Machine-learning estimates, not calculations

compound  symmetry  case  theory  remark  result
β-CSi  -  missing C atom adjacent to Pd on the C site (VC–PdC)  estimated hybrid DFT (HSE06)  shallow levels aren't counted  transition level above valence band (+3/+2) 0.1 eV
monoclinic HfO2  -  Co interstitial defect adjacent to Sr on the Hf site (Co_i–Sr_Hf)  estimated hybrid DFT (HSE06)  shallow levels aren't counted  transition level above valence band (+3/+1) 0.46 eV
rutile O2Ti  -  Sr on the Ti site adjacent to La on the Ti site (SrTi–LaTi)  surrogate hybrid DFT (HSE06)  shallow levels aren't counted  transition level above valence band (-1/-3) 0.83 eV
alpha-quartz GeO2  -  Mg on the Ge site adjacent to Lu on the Ge site (MgGe–LuGe)  ML-predicted hybrid DFT (HSE06)  shallow levels aren't counted  transition level above valence band (-1/-2) 3.83 eV
zinc-blende SiGe  F-43m  P on Ge's site next to S on Ge's site, an ordered alloy  ML-hybrid DFT (HSE06)  shallow levels aren't counted  transition level above valence band (+2/+1) 0.27 eV
wurtzite AlN  P63mc  As on N's site next to B on Al's site  surrogate hybrid DFT (HSE06)  shallow levels aren't counted  transition level above valence band (+1/0) 1.46 eV
2H-MoS2  No. 194  Nb on the Mo site adjacent to F on the S site (NbMo–FS)  ML-hybrid DFT (HSE06)  shallow levels aren't counted  transition level above valence band (0/-1) 1.08 eV
ceria (CeO2)  -  Ni interstitial defect adjacent to B on the Ce site (Ni_i–B_Ce)  ML-hybrid DFT (HSE06)  shallow levels aren't counted  transition level above valence band (0/-1) 2.57 eV